Learned estimates of DFT results for real and hypothetical materials:

ML-DFT (r2SCAN) predicts that the (11-1) monoclinic Ga1 N2 P1 Y1 surface in P21 has a valence band maximum below the vacuum level of 4.16 eV. ML-DFT (r2SCAN) gives Ce(AsO4)F in Pnma a G of 40.5 GPa. an ML model of a dielectric-dependent hybrid+SOC predicts that the YLuO3/BaSnO3 interface on a (001) La0.5Bi0.5Al0.25In0.75O3 substrate (remark: this method failed a lab check) has a valence-band offset (first layer minus the second layer) of 1.03 eV. ML-r2SCAN with HSE06's shift predicts that Al–Si–O–N glass (21.3 at.% Al, 20.5 at.% Si, 29.1 at.% O and 29.1 at.% N) (remark: a learned potential made the glass; this method failed a lab check) has a predicted E_Tauc of 4.96 eV.